Properties predicted by machine learning for known or invented materials

Within ML-DFT-r2SCAN, Co1 Na2 O4 Zn1 (space group P2/c, #13) (T/K = 300) is found to have an isotopically pure κph of 9 W/m-K. Mo2 S2 Se4 Si1 (space group P-3m1, #164) (temperature: 300) was studied in ML-r2SCAN+rVV10, where its κL (avg., isotopically pure, 300 K, r2SCAN-BTE) equals 38 W/m-K. Within ML-DFT-r2SCAN, In1 La1 Li2 Se4 (space group C2/m, #12) (T/K = 300) is found to have an isotopically pure κph of 1.2 W/m-K. As4 Ga3 In1 P2 (space group R3m, #160) (temperature: 300) was studied in ML-DFT-r2SCAN, where its κL (avg., isotopically pure, 300 K, r2SCAN-BTE) equals 19 W/m-K. Within ML-r2SCAN+rVV10, Bi14 S8 Te13 (space group R-3, #148) (T/K = 300) is found to have an isotopically pure κph of 1.1 W/m-K. SrY2O4 (space group Pbcn) (at 300 K) was studied in ML-DFT-r2SCAN, where its isotopically pure κph equals 5 W/m-K. Within ML-DFT-r2SCAN, Hf2(SiN2)N2 (space group P-3m1) (at 300 K) is found to have an isotopically pure κph of 10 W/m-K. Cu3 I1 O6 Sc1 Si1 (space group Pc, #7) was studied in ML-r2SCAN+rVV10, where its κL (avg., isotopically pure, 300 K, r2SCAN-BTE) equals 2.4 W/m-K. Ba10Ca6TePbO21 (space group P1) was studied in ML-DFT-r2SCAN, where its κL (avg., isotopically pure, 300 K, r2SCAN-BTE) equals 1.3 W/m-K. Within ML-DFT-r2SCAN, Al1 O5 Sc1 Zn2 (space group P6₃/mmc, #194) is found to have a κL (avg., isotopically pure, 300 K, r2SCAN-BTE) of 22 W/m-K. F12 La1 Mg1 Mn1 Pr1 (space group I-4, #82) (T/K = 300) was studied in ML-r2SCAN+U, where its isotopically pure κph equals 1.2 W/m-K. As1 Ce1 H1 (space group P6₃/mmc, #194) (temperature: 300) was studied in ML-DFT-r2SCAN, where its κL (avg., isotopically pure, 300 K, r2SCAN-BTE) equals 17 W/m-K. Within ML-r2SCAN+rVV10, Sr16TeAs8S3 (space group I41/amd) (at 300 K) is found to have an isotopically pure κph of 1.2 W/m-K. Within ML-r2SCAN+U, Cu3 In1 K1 Ni3 O28 P8 (space group P-1, #2) (T/K = 300) is found to have an isotopically pure κph of 2.5 W/m-K. Within ML-r2SCAN+rVV10, SnP2Se6 (space group R3) (at 300 K) is found to have an isotopically pure κph of 2.6 W/m-K. Within ML-r2SCAN+U, Mg1 O4 Ti1 Zn1 (space group Imma, #74) (T/K = 300) is found to have an isotopically pure κph of 9 W/m-K. NaAlC (space group P4/nmm) (at 300 K) was studied in ML-DFT-r2SCAN, where its isotopically pure κph equals 17 W/m-K. Within ML-r2SCAN+rVV10, HfO(IO3)2 (space group Cmc21) (at 300 K) is found to have an isotopically pure κph of 2.2 W/m-K. F6 Ge2 Zn1 (space group P2₁/c, #14) (T/K = 300) was studied in ML-r2SCAN+U, where its isotopically pure κph equals 1.0 W/m-K. As2 Ba2 O15 P2 Pd3 (space group C222, #21) (T/K = 300) was studied in ML-DFT-r2SCAN, where its isotopically pure κph equals 1.8 W/m-K. Cd2OS (space group I-42d) was studied in ML-DFT-r2SCAN, where its κL (avg., isotopically pure, 300 K, r2SCAN-BTE) equals 6 W/m-K. Ca4 Mg1 Se5 (space group P4₂/mnm, #136) was studied in ML-r2SCAN+rVV10, where its κL (avg., isotopically pure, 300 K, r2SCAN-BTE) equals 7 W/m-K. Within ML-DFT-r2SCAN, Cu6 Hf1 I1 Ta1 Te7 (space group R3m, #160) (T/K = 300) is found to have an isotopically pure κph of 1.8 W/m-K. Within ML-DFT-r2SCAN, BaZnSnSe4 (space group P4/nbm) (at 300 K) is found to have an isotopically pure κph of 2.0 W/m-K.